# ML estimates (not simulated directly)

Formula, Symmetry, Method, Result
SnClF, P212121, ML-r2SCAN, ΔH_f -1.82 eV/atom
Ba2Fe3Pd21Au8(110) slab, F-43m, ML-r2SCAN, surface formation energy 1.30 J/m²
CsY3F10, P-1, ML-HSE06, high-frequency dielectric constant ε_∞ 2.31
monolayer PbI2 in contact with HfSiS, -, ML-r²SCAN+rVV10, ideal work of separation (unrelaxed) 0.23 J/m²